1. Er₃NbGa₅Co₄ (P4/mmm, #123): ML-r2SCAN imaginary part of the interband dielectric function at 0.75 eV 39.0
2. Sr₆SnSb₅ (C2/m, #12): ML-r²SCAN+rVV10 imaginary part of the interband dielectric function at 0.75 eV 5.3